Neural-network predictions for real and hypothetical materials (not first-principles results):

Calculations on germanium magnesium oxynitride glass (Ge<sub>0.77</sub>Mg<sub>0.23</sub>O<sub>1.138</sub>N<sub>0.421</sub>) with an ML model of a learned potential yield a density of 3.72 g/cm3.